Estimates for ideal, clean interfaces

| formula | method | remark | W_sep [J/m²] |
|---|---|---|---|
| GaAs (100)/PrOBr (001) interface | estimated r2SCAN+rVV10 | - | 0.44 |
| Nb2AlC (0001)/Ga2AsP (100) [zincblende (110)] interface | estimated r2SCAN+rVV10 | this method failed a lab check: work of separation | 3.23 |
| P6/mmm YCo5(10-10) on Cmcm HfSi2(001) | estimated r2SCAN+rVV10 | - | 4.57 |
| Ga (100)/SrAg5 (10-10) interface | estimated r2SCAN+rVV10 | - | 1.66 |
| NdHg (110)/Ni3C (10-14) interface | estimated r2SCAN+rVV10 | - | 3.25 |
| Pnma GdGaO3(100) on Fddd Sc2Se3(001) | estimated r2SCAN+rVV10 | - | 1.36 |
| Pm-3n Nb3Sn(111) on Pnma PbCl2(001) | estimated r2SCAN+rVV10 | this method failed a lab check: work of separation | 1.4 |
| Pt (111)/BiGaO3 (100) interface | estimated r2SCAN+rVV10 | this method failed a lab check: work of separation | 1.49 |
| Fm-3m Cu(111) on Fd-3m ScNi2(111) | estimated r2SCAN+rVV10 | - | 3.94 |
| SrMg2Sb2 (0001)/Rb2PtS2 (011) interface | estimated r2SCAN+rVV10 | - | 0.43 |
| P63/mmc Ru(10-11) on Cmcm NiB(010) | estimated r2SCAN+rVV10 | - | 3.84 |
| Pt2Si3 (0001)/Cu3Au (111) interface | estimated r2SCAN+rVV10 | - | 2.47 |